Machine-learning estimates, not calculations

At the ML-predicted HSE06 level, a nearest-neighbor pair of a Fe atom at an interstitial site and interstitial Fe in diamond cubic Si in Fd-3m shows a stabilization energy of the pair in Fe_i(0) + Fe_i(+1) → Fe_i–Fe_i(+1) of 0.34 eV. At the surrogate HSE06 level, B on Al's site next to Sn on Al's site in alpha-Al2O3 in R-3c shows a complex binding energy with E_F at the valence band's top of -0.33 eV. At the ML-HSE06 level, Zr on Si's site next to interstitial C in α-quartz SiO2 shows a charge-neutral pair binding energy of 0.72 eV. At the ML-HSE06 level, Sc on the Ga sublattice with B at a site normally held by Ga as its nearest neighbour in monoclinic Ga2O3 shows a complex binding energy, B_Ga(+1) + Sc_Ga(0) → B_Ga–Sc_Ga(+1) of 0.25 eV. At the surrogate HSE06 level, a complex of an extra, interstitial iron atom and interstitial sodium in diamond-cubic Ge shows an energy lowering upon pairing, Fe_i(+1) + Na_i(+1) → Fe_i–Na_i(+2) of -0.11 eV. According to surrogate HSE06, one S atom in place of a host O atom directly beside Cd substituting for Zn in wurtzite ZnO has a binding energy with the Fermi level at mid-gap of -0.04 eV. According to ML-predicted HSE06, the nearest-neighbour pair of an extra Na atom between lattice sites and one Zn atom in place of a host Sn atom in rutile SnO2 has a binding energy associated with Zn_Sn(-1) + Na_i(+1) → Zn_Sn–Na_i(0) of 0.99 eV. According to estimated HSE06, Li occupying one Zr site directly beside one O atom in an interstitial position in monoclinic ZrO2 has a neutral-state association energy of 1.68 eV. At the ML-estimated HSE06 level, Fe at an interstitial site adjacent to the C-on-P substitution in zinc-blende InP shows a binding energy with pair and constituents neutral of 1.62 eV. According to ML-HSE06, a complex of Au substituting for Si and S at a Si site in 4H-SiC has a binding energy (positive if they attract) (Au_Si(-2) + S_Si(+2) → Au_Si–S_Si(0)) of 2.18 eV. At the ML-estimated HSE06 level, Lu replacing a Hf atom next to a Si atom occupying a Hf site in Hf0.5Zr0.5O2 in hafnia's polar orthorhombic form, with Hf and Zr in alternate (001) planes shows an energy gain upon Lu_Hf(-1) + Si_Hf(+1) → Lu_Hf–Si_Hf(0) of 0.34 eV. At the ML-estimated HSE06 level, a niobium atom occupying an yttrium site paired with a Ta_Y substitution in cubic Y2O3 in Ia-3 shows a binding energy of the +3 complex of -0.22 eV. At the ML-HSE06 level, Sc on Ga's site next to interstitial C in wurtzite GaN in P63mc shows a complex binding energy for total charge -1 of 0.65 eV. According to ML-predicted HSE06, the Ba_Hf-Na_i complex in monoclinic HfO2 has a binding energy, neutral complex from neutral partners of 4.42 eV. At the ML-HSE06 level, an extra K atom between lattice sites with a single Cr interstitial as its nearest neighbour in rutile GeO2 shows a binding energy of the neutral pair of 0.43 eV. At the ML-predicted HSE06 level, a nearest-neighbor pair of a Cl atom at an interstitial site and a C_O substitution in HfSiO4 in I41/amd shows a E_B (neutral) of 2.85 eV.